These calculated values have been blurred a little, so none is exact

[approximate HSE06] 4H-SiC in P63mc, Sc substituting for Si next to an O atom at an interstitial site: ε(-1/-3) − E_V = 3.25 eV